Estimates, from a fitted model

SiNF's room-temperature ML-estimated highest Raman-active frequency is 1000 cm-1.
Panel (b): Na3Be3Al2As5, room-temperature ML-estimated highest phonon frequency 638 cm⁻¹.